Formula & Method & Remark & Schottky barrier to the conduction band [eV] \\
\hline
TaRh$_3$/InAlP$_2$(001) stack & ML-r2SCAN with HSE06 band edges & this method failed a lab check & 1.07 \\